Calculated results with some random noise added

[approximate HSE06] HfO2 (Pca21), 1NN complex of the O vacancy with Si on the Hf sublattice: charge-conserving binding energy for Si_Hf(-2) + v_O(-1) → Si_Hf–v_O(-3) = 1.56 eV
[approximate HSE06] θ-Al2O3, Hf on Al's site next to a vacancy of Al: charge-conserving binding energy for Hf_Al(+1) + v_Al(-2) → Hf_Al–v_Al(-1) = 1.38 eV
[approximate HSE06] monoclinic ZrO2 (P21/c), Ta_Zr-O_i complex: neutral binding energy = 1.55 eV
[approximate HSE06] 4H-SiC, 1NN complex of Mg at a site normally held by Si with substitutional P on the C site: binding energy (positive if they attract) (Mg_Si(+1) + P_C(+1) → Mg_Si–P_C(+2)) = 0.37 eV
[approximate HSE06] wurtzite GaN (P63mc), Mg_Ga substitution beside a Cd_Ga substitution: binding energy with pair and constituents neutral = 0.29 eV
[approximate HSE06] diamond cubic Si (Fd-3m), nearest-neighbour pair of one B atom in place of a host Si atom and a single N atom replacing Si: binding energy (positive if they attract) (Fermi level at the conduction band's bottom) = -0.25 eV
[approximate HSE06] wurtzite AlN, sulfur replacing a nitrogen atom beside substitutional calcium on the aluminum sublattice: binding energy (positive if they attract) (Fermi level at mid-gap) = 0.29 eV
[approximate HSE06] β-Ga2O3, Ti-on-Ga substitution and one Be atom in place of a host Ga atom on neighbouring sites: reaction energy gain for Be_Ga(0) + Ti_Ga(+1) → Be_Ga–Ti_Ga(+1) = 0.01 eV